# Surrogate-model predictions for materials that may not exist (not simulated directly)

Y4SnScTe2 in Imma by ML-r2SCAN+rVV10 -> universal anisotropy index 1.3
PrTi2Ge2Se4S4 in Pmm2 by ML-DFT (r2SCAN) -> universal anisotropy index 1.4
LiTc3As2 in C2/m, #12 by ML-DFT (r2SCAN) -> universal anisotropy index 2.3
CsVSe2S in I-4, #82 by ML-r2SCAN+rVV10 -> universal anisotropy index 1.6
HfRh6Ge4 in P-6m2, #187 by ML-DFT (r2SCAN) -> universal anisotropy index 0.20
CdZr5S10 in P-1, #2 by ML-DFT (r2SCAN) -> universal anisotropy index 2.6
SrCaBeSbP in C2/c, #15 by ML-r2SCAN+rVV10 -> universal anisotropy index 0.5
Bi3GeP2 in I4/mmm, #139 by ML-DFT (r2SCAN) -> universal anisotropy index 4
V5Ir in Cmmm, #65 by ML-DFT (r2SCAN) -> universal anisotropy index 0.3
CaCu2Ga2 in I4/mmm, #139 by ML-DFT (r2SCAN) -> universal anisotropy index 0.6
Mg5Ag in Cm by ML-DFT (r2SCAN) -> universal anisotropy index 0.3
BaMn(SbO4)2 in P-1 by ML-r2SCAN+U -> universal anisotropy index 2.1
Ca2CrHfO6 in P21/m by ML-r2SCAN+U -> universal anisotropy index 0.11
Pd8PtCu2 in C2/m, #12 by ML-DFT (r2SCAN) -> universal anisotropy index 1.2
Ni4Ga3Si in R3, #146 by ML-DFT (r2SCAN) -> universal anisotropy index 0.05
WBF6 in R-3, #148 by ML-r2SCAN+U -> universal anisotropy index 9